These calculated values have been blurred a little, so none is exact

{"compound": "α-Al2O3", "space_group": "R-3c", "system": "Mg on Al's site next to Zr on Al's site", "method": "approximate HSE06 hybrid DFT", "binding energy (energy cost of separating the pair) for neutral pair from neutral constituents [eV]": 5.44}
{"compound": "h-BN", "space_group": "P63/mmc", "system": "Mg on B's site next to Si on B's site", "method": "approximate HSE06 hybrid DFT", "remark": "the host may rearrange around Mg_B–Si_B(-1)", "binding energy (energy cost of separating the pair) for (Mg_B-Si_B)′ from Mg_B′ + Si_B^× [eV]": 0.88}
{"compound": "wurtzite GaN", "space_group": "P63mc", "system": "interstitial H next to interstitial N", "method": "approximate HSE06 hybrid DFT", "binding energy (energy cost of separating the pair) for neutral pair from neutral constituents [eV]": 3.55}
{"compound": "rhombohedral lanthanum aluminium oxide", "system": "Hf–Mg defect pair (Hf_Al–Mg_Al)", "method": "approximate HSE06 hybrid DFT", "binding energy (energy cost of separating the pair) for Fermi energy at the conduction band edge [eV]": -0.34}